{"compound": "a-HfSiO₄ with an Ir₃Hf metal gate, with 7 O/nm² at the interface", "method": "ML-DFT (r2SCAN)", "remark": "a learned potential made the glass", "unrelaxed work of separation [J m-2]": 2.20}
{"compound": "Ru3Cr on amorphous HfO2", "method": "ML-DFT (r2SCAN)", "remark": "a learned potential made the glass", "unrelaxed work of separation [J m-2]": 2.24}